At the ML-r2SCAN+rVV10 level, a Sb(0001)/layered boron nitride-type BN(0001) stack (remark: this method failed a lab check) shows a separation work of 0.27 J/m2. According to ML-r2SCAN+rVV10, an Ir(111)/Sc2Si2O7(110) stack (remark: this method failed a lab check) has a separation work of 0.99 J/m2. According to ML-r2SCAN+rVV10, a RuAl(110)/MgF2(110) stack (remark: this method failed a lab check) has a separation work of 0.58 J/m2. At the ML-r2SCAN+rVV10 level, a TiN(001)/Pt-terminated PtCoO2(0001) stack (remark: this method failed a lab check) shows a separation work of 4.05 J/m2. At the ML-r2SCAN+rVV10 level, a CuAu(101)/La2O3(0001) stack (remark: this method failed a lab check) shows a separation work of 0.91 J/m2. At the ML-r2SCAN+rVV10 level, a Rh(001)/Li-terminated LiAlO2(101) stack (remark: this method failed a lab check) shows a separation work of 0.99 J/m2. At the ML-r2SCAN+rVV10 level, a NiAl(110)/BeO(11−20) stack (remark: this method failed a lab check) shows a separation work of 0.58 J/m2. At the ML-r2SCAN+rVV10 level, a Tl(0001)/Li3PO4(110) stack (remark: this method failed a lab check) shows a separation work of 0.29 J/m2. According to ML-r2SCAN+rVV10, a W(110)/Sc-terminated ScB2(11−21) stack (remark: this method failed a lab check) has a separation work of 3.15 J/m2. At the ML-r2SCAN+rVV10 level, Cu3Au(111) on Sc2O3(110) (bixbyite structure) (remark: this method failed a lab check) shows a separation work of 1.02 J/m2. At the ML-r2SCAN+rVV10 level, a Re(0001)/V-terminated VB2(0001) stack (remark: this method failed a lab check) shows a separation work of 5.88 J/m2. At the ML-r2SCAN+rVV10 level, a Ru(0001)/NaTaO3(001) stack (remark: this method failed a lab check) shows a separation work of 1.33 J/m2. According to ML-r2SCAN+rVV10, a Zr(0001)/ReB2(10−10) stack (remark: this method failed a lab check) has a separation work of 5.39 J/m2. According to ML-r2SCAN+rVV10, an AgMg(110)/Ta2Si(101) stack (remark: this method failed a lab check) has a separation work of 2.61 J/m2. At the ML-r2SCAN+rVV10 level, a Ru(0001)/Ru-terminated RuSi(111) stack (remark: this method failed a lab check) shows a separation work of 4.26 J/m2. According to ML-r2SCAN+rVV10, a Pb(001)/NbN(001) stack (remark: this method failed a lab check) has a separation work of 0.97 J/m2. At the ML-r2SCAN+rVV10 level, a Ti(0001)/RuO2(100) stack (remark: this method failed a lab check) shows a separation work of 6.26 J/m2. According to ML-r2SCAN+rVV10, a CuZn(110)/TiB(101) stack (remark: this method failed a lab check) has a separation work of 3.19 J/m2. At the ML-r2SCAN+rVV10 level, a Li(110)/VSi-terminated V3Si(001) stack (remark: this method failed a lab check) shows a separation work of 2.10 J/m2. According to ML-r2SCAN+rVV10, a Sc(0001)/quartz-type GeO2(0001) stack (remark: this method failed a lab check) has a separation work of 4.61 J/m2. At the ML-r2SCAN+rVV10 level, a W(110)/C49-type TiSi2(111) stack (remark: this method failed a lab check) shows a separation work of 4.32 J/m2. At the ML-r2SCAN+rVV10 level, a NiAl(110)/α-cristobalite-type SiO2(101) stack (remark: this method failed a lab check) shows a separation work of 0.23 J/m2. At the ML-r2SCAN+rVV10 level, CuAu(101) on YB6(111) (calcium hexaboride structure) (remark: this method failed a lab check) shows a separation work of 1.85 J/m2. According to ML-r2SCAN+rVV10, a Sb(0001)/LiTaO3(10−10) stack (remark: this method failed a lab check) has a separation work of 0.29 J/m2. According to ML-r2SCAN+rVV10, a Nb(110)/HfSi2(111) stack (remark: this method failed a lab check) has a separation work of 3.85 J/m2. At the ML-r2SCAN+rVV10 level, a K(110)/Re-terminated ReB2(0001) stack (remark: this method failed a lab check) shows a separation work of 1.07 J/m2. According to ML-r2SCAN+rVV10, a Ru(0001)/Si-terminated Ti3SiC2(0001) stack (remark: this method failed a lab check) has a separation work of 4.85 J/m2. According to ML-r2SCAN+rVV10, a Nb(110)/WO2(111) stack (remark: this method failed a lab check) has a separation work of 2.87 J/m2. At the ML-r2SCAN+rVV10 level, an Os(0001)/Pt2Si(101) stack (remark: this method failed a lab check) shows a separation work of 3.48 J/m2. According to ML-r2SCAN+rVV10, a Pb(111)/Sr-terminated SrZrO3(101) stack (remark: this method failed a lab check) has a separation work of 0.56 J/m2. At the ML-r2SCAN+rVV10 level, a Cu(111)/SrMoO4(112) stack (remark: this method failed a lab check) shows a separation work of 0.70 J/m2. At the ML-r2SCAN+rVV10 level, an Ir(001)/MoB2(01−12) stack (remark: this method failed a lab check) shows a separation work of 4.92 J/m2.